hexagonal Hf [P6_3/mmc], dilute-limit Cu incorporation | ML-r²SCAN | solution energy referenced to the solute's elemental chemical potential 0.66 eV
triclinic Ti4Sc7N12 [P-1] | ML-GGA-PBEsol | electrical resistivity at 300 K 43.7 μΩ·cm
1L WS2 in contact with Mg(0001) | ML-r2SCAN+rVV10 | unrelaxed work of adhesion 0.46 J m⁻²
Er2CuGa3 [P3m1] | ML-r²SCAN | K_0 87 GPa
Cs2Sr12Mg3Se3S13 [C2/m] | ML-r2SCAN+rVV10 | estimated band gap E_g 2.68 eV
monoclinic C16H18O3 [P2_1] | ML-r2SCAN+rVV10 | valence-band hole effective mass 11.1 m_e
orthorhombic MgLuRbSe3 [Cmcm] | ML-HSE | estimated band gap E_g 3.34 eV
amorphous Si13Ge5Sn82 | ML-r²SCAN (remark: a learned potential made the glass) | static dielectric constant 24.2
LuNi3H [Pm-3m] | ML-r²SCAN | estimated band gap E_g 0.00 eV
ScNiGa2 on GaAs(001) | ML-r²SCAN | γ_int 0.49 J m⁻²
4H SiC(0001)B on Fm-3m LiBr(100) | ML-r2SCAN+rVV10 (remark: this method failed a lab check) | W_sep 0.90 J m⁻²
K dissolved in Ag at 800 K | ML-r²SCAN | ΔG_seg at grain boundaries -0.79 eV
monoclinic C5H12AlN [P2_1/c] | ML-HSE | estimated band gap E_g 6.02 eV
Au8CuSb2 [C2/m] | ML-HSE | estimated band gap E_g 0.00 eV
monoclinic Zn5Ca2Sr3Ge10O30 [Cc] | ML-r2SCAN+U and HSE06 | static dielectric constant κ 11.1
β-Ga2O3/β-Al1.25In0.5Ga0.25O3 on β-Al1.25In0.25Ga0.5O3(001) | an ML model of a dielectric-dependent hybrid + SOC (remark: this method failed a lab check) | hole barrier from β-Ga2O3 into β-Al1.25In0.5Ga0.25O3 0.04 eV